At the ML model of a dielectric-dependent hybrid + SOC level, a BaHfxSn1−xO3 (x = 0.5)/BaHfxSn1−xO3 (x = 0.75) heterostructure on LaInO3(001) (remark: this method failed a lab check) shows an electron barrier from the first layer into the second of -0.34 eV.
At the ML model of a dielectric-dependent hybrid + SOC level, a LaLuO3/KTaO3 heterostructure on LaAl0.5Y0.5O3(001) (remark: this method failed a lab check) shows an electron barrier from the first layer into the second of -3.26 eV.
At the ML model of a dielectric-dependent hybrid + SOC level, a KTaO3/BiAlxSc1−xO3 (x = 0.5) heterostructure on SrTiO3(001) (remark: this method failed a lab check) shows an electron barrier from the first layer into the second of 0.33 eV.
At the ML model of a dielectric-dependent hybrid + SOC level, β-Al1.25Ga0.75O3/β-Al0.5Ga1.5O3 on β-In0.25Ga1.75O3(−201) (remark: this method failed a lab check) shows an electron barrier from the first layer into the second of -0.68 eV.
According to an ML model of a dielectric-dependent hybrid + SOC, a β-AlxIn1−xGaO3 (x = 0.75)/β-Al0.75In0.5Ga0.75O3 heterostructure on β-Ga2O3(010) (remark: this method failed a lab check) has an electron barrier from the first layer into the second of -0.56 eV.
According to an ML model of a dielectric-dependent hybrid + SOC, CaSnO3/PbHf0.25Ti0.75O3 on NdScO3(001) (remark: this method failed a lab check) has an electron barrier from the first layer into the second of -0.49 eV.
According to an ML model of a dielectric-dependent hybrid + SOC, a BaTiO3/K0.5Ag0.5Ta0.5Nb0.5O3 heterostructure on Ba0.5Pb0.5Zr0.5Ti0.5O3(001) (remark: this method failed a lab check) has an electron barrier from the first layer into the second of -0.06 eV.
At the ML model of a dielectric-dependent hybrid + SOC level, La0.5Y0.5GaO3/NaSbO3 on BaSnO3(001) (remark: this method failed a lab check) shows an electron barrier from the first layer into the second of -3.10 eV.
According to an ML model of a dielectric-dependent hybrid + SOC, a β-AlxIn1−xGaO3 (x = 0.5)/β-(AlxGa1−x)2O3 (x = 0.625) heterostructure on β-Ga2O3(−201) (remark: this method failed a lab check) has an electron barrier from the first layer into the second of 0.93 eV.
At the ML model of a dielectric-dependent hybrid + SOC level, β-Al0.5In0.25Ga1.25O3/β-Al1.25Ga0.75O3 on β-Al1.25In0.25Ga0.5O3(001) (remark: this method failed a lab check) shows an electron barrier from the first layer into the second of 0.97 eV.
According to an ML model of a dielectric-dependent hybrid + SOC, a β-Ga2O3/β-Al1.25In0.5Ga0.25O3 heterostructure on β-Sc2S3(−201) (remark: this method failed a lab check) has an electron barrier from the first layer into the second of 0.61 eV.
At the ML model of a dielectric-dependent hybrid + SOC level, a CaxPb1−xHfO3 (x = 0.5)/SrZrO3 heterostructure on Ca0.5Pb0.5HfO3(001) (remark: this method failed a lab check) shows an electron barrier from the first layer into the second of 0.02 eV.
At the ML model of a dielectric-dependent hybrid + SOC level, a BaxSr1−xTiO3 (x = 0.5)/SrTixGe1−xO3 (x = 0.75) heterostructure on Ba0.5Sr0.5Zr0.25Ti0.75O3(001) (remark: this method failed a lab check) shows an electron barrier from the first layer into the second of 0.19 eV.
At the ML model of a dielectric-dependent hybrid + SOC level, a PbZrxSn1−xO3 (x = 0.75)/LaScxY1−xO3 (x = 0.25) heterostructure on BaTiO3(001) (remark: this method failed a lab check) shows an electron barrier from the first layer into the second of 2.99 eV.
According to an ML model of a dielectric-dependent hybrid + SOC, a PbZrO3/BaZrxSn1−xO3 (x = 0.5) heterostructure on PbZrO3(001) (remark: this method failed a lab check) has an electron barrier from the first layer into the second of 1.86 eV.
At the ML model of a dielectric-dependent hybrid + SOC level, a LaGaO3/AgTaxNb1−xO3 (x = 0.25) heterostructure on AgNbO3(001) (remark: this method failed a lab check) shows an electron barrier from the first layer into the second of -2.52 eV.
According to an ML model of a dielectric-dependent hybrid + SOC, a LaScO3/SrHfxSn1−xO3 (x = 0.5) heterostructure on Ba0.5Sr0.5TiO3(001) (remark: this method failed a lab check) has an electron barrier from the first layer into the second of 0.05 eV.
According to an ML model of a dielectric-dependent hybrid + SOC, CaTiO3/K0.5Ag0.5NbO3 on LSAT(001) (remark: this method failed a lab check) has an electron barrier from the first layer into the second of -0.85 eV.
At the ML model of a dielectric-dependent hybrid + SOC level, a LaAlxY1−xO3 (x = 0.5)/CaSnO3 heterostructure on GdScO3(001) (remark: this method failed a lab check) shows an electron barrier from the first layer into the second of -2.69 eV.
According to an ML model of a dielectric-dependent hybrid + SOC, a PbZrO3/BaxPb1−xHfO3 (x = 0.5) heterostructure on PbSnO3(001) (remark: this method failed a lab check) has an electron barrier from the first layer into the second of 0.42 eV.
According to an ML model of a dielectric-dependent hybrid + SOC, a β-(AlxGa1−x)2O3 (x = 0.25)/β-Al0.75In0.5Ga0.75O3 heterostructure on β-Al0.25Ga1.75O3(010) (remark: this method failed a lab check) has an electron barrier from the first layer into the second of -0.57 eV.
According to an ML model of a dielectric-dependent hybrid + SOC, a PbTiO3/BaHfxSn1−xO3 (x = 0.75) heterostructure on PbZrO3(001) (remark: this method failed a lab check) has an electron barrier from the first layer into the second of 2.59 eV.
At the ML model of a dielectric-dependent hybrid + SOC level, an AgSbO3/LaScO3 heterostructure on SrTiO3(001) (remark: this method failed a lab check) shows an electron barrier from the first layer into the second of 3.95 eV.
According to an ML model of a dielectric-dependent hybrid + SOC, a BiGaO3/SrHfO3 heterostructure on LSAT(001) (remark: this method failed a lab check) has an electron barrier from the first layer into the second of 1.79 eV.
At the ML model of a dielectric-dependent hybrid + SOC level, an AgNbxSb1−xO3 (x = 0.5)/CaSnO3 heterostructure on LaLuO3(001) (remark: this method failed a lab check) shows an electron barrier from the first layer into the second of 0.33 eV.
According to an ML model of a dielectric-dependent hybrid + SOC, a SrHfO3/BaxSr1−xTiO3 (x = 0.5) heterostructure on Sr0.5Ca0.5Hf0.75Ge0.25O3(001) (remark: this method failed a lab check) has an electron barrier from the first layer into the second of -2.28 eV.
According to an ML model of a dielectric-dependent hybrid + SOC, a K0.5Na0.5Nb0.75Sb0.25O3/CaSnO3 heterostructure on KTa0.25Nb0.75O3(001) (remark: this method failed a lab check) has an electron barrier from the first layer into the second of 0.95 eV.
At the ML model of a dielectric-dependent hybrid + SOC level, K0.5Na0.5Ta0.5Sb0.5O3/CaZrO3 on KNb0.5Sb0.5O3(001) (remark: this method failed a lab check) shows an electron barrier from the first layer into the second of 1.12 eV.
According to an ML model of a dielectric-dependent hybrid + SOC, a β-AlGaO3/β-(AlxIn1−x)2O3 (x = 0.75) heterostructure on β-Al0.75Ga1.25O3(010) (remark: this method failed a lab check) has an electron barrier from the first layer into the second of -0.40 eV.
According to an ML model of a dielectric-dependent hybrid + SOC, a KNbO3/Ba0.5Sr0.5Zr0.75Sn0.25O3 heterostructure on Ba0.5Ca0.5ZrO3(001) (remark: this method failed a lab check) has an electron barrier from the first layer into the second of 2.63 eV.
According to an ML model of a dielectric-dependent hybrid + SOC, a BaxSr1−xTiO3 (x = 0.5)/BaTiO3 heterostructure on K0.5Ag0.5TaO3(001) (remark: this method failed a lab check) has an electron barrier from the first layer into the second of -0.05 eV.
According to an ML model of a dielectric-dependent hybrid + SOC, La0.5Bi0.5LuO3/KNb0.75Sb0.25O3 on LaInO3(001) (remark: this method failed a lab check) has an electron barrier from the first layer into the second of -1.96 eV.